ML-HSE06 + SOC gives Si0.96875Sn0.03125/ZnSe0.75Te0.25 on Zn0.875Cd0.125Se(001) (remark: this method failed a lab check) a barrier height for electrons going from Si<sub>0.96875</sub>Sn<sub>0.03125</sub> to ZnSe<sub>0.75</sub>Te<sub>0.25</sub> of 0.60 eV. ML-HSE06 + SOC gives the In<sub>0.6875</sub>Ga<sub>0.3125</sub>Sb/InSb interface, pseudomorphic on MgTe(001) (remark: this method failed a lab check) a barrier height for electrons going from In<sub>0.6875</sub>Ga<sub>0.3125</sub>Sb to InSb of 0.06 eV.